Machine-learning estimates, not calculations

| Formula | Symmetry | System | Method | Remark | Result |
|---|---|---|---|---|---|
| monoclinic HfO2 | P21/c | Ba on Hf's site next to Sr on Hf's site | ML-DFT-HSE06 | shallow levels aren't counted | transition level below conduction band (-2/-4) 3.42 eV |
| InGaAs2 | P-4m2 | Se migration by the interstitial mechanism, ordered zinc-blende, charge +2 | ML-predicted DFT-r2SCAN | - | migration barrier 0.91 eV |
| quartz (O₂Si) | P3₂21, trigonal | Zr_Si-As_O complex | ML-estimated DFT-HSE06 | - | binding energy (positive if they attract) (As_O(+3) + Zr_Si(0) → As_O–Zr_Si(+3)) 2.54 eV |
| GaInO₄Zn | P2/m, monoclinic | Ti_Zn-Al_Zn complex, an ordered alloy | surrogate DFT-HSE06 | - | binding energy (positive if they attract) (Al_Zn(+1) + Ti_Zn(+2) → Al_Zn–Ti_Zn(+3)) -0.59 eV |
| cuprite Cu₂O | - | Wᵢ migration, neutral charge state | surrogate DFT-r2SCAN | - | migration barrier 1.03 eV |
| zinc-blende InP | F4̄3m, cubic | Clᵢ-Nb_In complex | ML-estimated DFT-HSE06 | shallow levels aren't counted | transition level above valence band (+1/0) 0.95 eV |
| α-Al2O3 | R-3c | P on Al's site next to W on Al's site | ML-predicted DFT-HSE06 | - | binding energy (positive if they attract) (P_Al(+2) + W_Al(+3) → P_Al–W_Al(+5)) -2.12 eV |
| wurtzite GaN | P63mc | Se on N's site next to Zn on Ga's site | estimated DFT-HSE06 | - | binding energy (positive if they attract) (between neutral defects) 3.69 eV |
| hexagonal La2O3 | P-3m1 | Zr on La's site next to interstitial Li | ML-predicted DFT-HSE06 | - | binding energy (positive if they attract) (Zr_La(+1) + Li_i(+1) → Zr_La–Li_i(+2)) 0.28 eV |
| rhombohedral AlLaO₃ | R3̄c, rhombohedral | Ti_La-In_La complex | ML-predicted DFT-HSE06 | shallow levels aren't counted | transition level above valence band (0/-1) 4.53 eV |
| rutile TiO₂ | - | complex of K at the Ti position and a C interstitial | estimated DFT-HSE06 | shallow levels aren't counted | transition level above valence band (+3/+1) 0.95 eV |
| zinc-blende CdTe | F4̄3m, cubic | Nb_Cd-B_Cd complex | ML-estimated DFT-HSE06 | - | binding energy (positive if they attract) (B_Cd(+1) + Nb_Cd(0) → B_Cd–Nb_Cd(+1)) 0.09 eV |